Machine-learning estimates, not calculations

- zinc-blende GaAs in F-43m, interstitial Ga next to interstitial Li: ML-predicted HSE06 association energy for (Ga_i-Li_i)^{0} from Ga_i^{+1} + Li_i^{+1} + 2 e⁻ (positive means attraction) 0.25 eV
- wurtzite AlN, nickel–zirconium defect pair (Ni_i–Zr_Al): surrogate HSE06 association energy for E_F = E_v + E_g/2 (positive means attraction) 0.4 eV
- cubic ZnSe, nitrogen–beryllium defect pair (NSe–BeZn): ML-predicted HSE06 association energy for (Be_Zn-N_Se)^{-1} from Be_Zn^{0} + N_Se^{-1} (positive means attraction) 0.02 eV
- α-quartz SiO2, rhenium–magnesium defect pair (ReSi–MgSi): ML-estimated HSE06 association energy for neutral pair from neutral constituents (positive means attraction) 4.91 eV